{"compound": "MoHg₆As₇P₇", "space_group": "R3", "method": "ML-r2SCAN+rVV10", "longitudinal speed of sound [km/s]": 2.71}
{"compound": "Nb₅In₃BiPd₂₁", "space_group": "Immm", "method": "ML-r2SCAN", "interband ε2 at 3 eV": 19.0}
{"compound": "LiNiAl2O4", "space_group": "C2/m", "system": "interstitial O, in the growth that favours it most", "method": "ML-r2SCAN with HSE06 band edges", "remark": "further charges may be stable", "formation energy (charge 0, Fermi level at VBM) [eV]": 3.08}
{"compound": "BVO₄", "space_group": "P3₁21", "system": "for T = 300 K", "method": "ML-r2SCAN", "volumetric heat capacity at constant volume [MJ/(m³ K)]": 2.08}
{"compound": "VCuGaFe", "space_group": "Pmmm", "method": "ML-r2SCAN", "Fermi-level DOS including spin-orbit effects [per eV per atom]": 0.480}
{"compound": "CsTlGe₂Te₄", "space_group": "Cmcm", "method": "ML-r2SCAN and r2SCAN+rVV10", "maximum polar-mode LO frequency ωLO [cm^-1]": 201}
{"compound": "TlScS₂", "space_group": "R3̄m", "method": "ML-r2SCAN", "effective mass of holes in the a–b plane [mₑ]": 0.61}
{"compound": "BaYGa3O7", "space_group": "Cmm2", "method": "ML-r2SCAN", "effective hole mass along the crystallographic c axis [mₑ]": 5.1}
{"compound": "USb₂O₆", "space_group": "P2₁", "method": "ML-r2SCAN with spin–orbit coupling", "linear spin-splitting coefficient of the conduction band [eV Å]": 0.1963}
{"compound": "LuPd₂Si₂", "space_group": "I4/mmm", "method": "ML-r2SCAN", "minimum reflectance of the dip [%]": 34.2}
{"compound": "BiO₂", "space_group": "P2₁/c", "method": "ML-r2SCAN+U", "average speed of sound [km/s]": 2.40}
{"compound": "C₇H₅F₂O₂Re", "space_group": "P2₁/m", "method": "ML-r2SCAN+rVV10", "energy spacing of the two uppermost valence bands [eV]": 0.000}